ThAg2 (P6/mmm), (10-12) surface | ML-r2SCAN+rVV10 | electron work function: 3.5 eV
ZrGe3Mo12N4 (I-4m2) | ML-HSE06 | estimated energy band gap: 0.0 eV